These calculated values have been blurred a little, so none is exact

compound	space group	case	functional	ε(0/-1) measured down from the conduction band edge [eV]
monoclinic ZrO2	P21/c	nearest-neighbour configuration of one Cl atom in place of a host O atom and La occupying one Zr site	approximate HSE06	0.09